Values estimated by a neural network for possibly hypothetical materials (not calculations):

SrAl10SiC6N6 (Pmc21, #26) by ML-r2SCAN and HSE06 -> index of refraction (n) 2.31